Estimates, from a fitted model

For each compound: ML-estimated direct gap [eV]; ML-estimated bulk modulus [GPa]; ML-estimated Young modulus [GPa]
(CNa3NNa3)3Bi2O9 [P63/mmc]: 3.07 31.5 42
Ir2NCl5: 2.11 27.1 38
HoAl3Ge2O8: 4.87 92 120
CsDy(CO3)2: 6.18 48.3 55
HfNF: 3.85 182 240
CuScSe2: 1.60 64 80
Co2BaSiS6: 1.77 45.6 65